Estimates for ideal, clean interfaces

estimated r2SCAN+rVV10 run on film of cubic ZrRu(110) on cubic cesium fluoride (100) (remark: this method failed a lab check: work of separation) finished: ideal work of separation (W_sep) = 0.8 J/m^2
estimated r2SCAN+rVV10 run on film of orthorhombic AuSn4(010) on hexagonal Pt2Si3(0001) finished: ideal work of separation (W_sep) = 1.6 J/m^2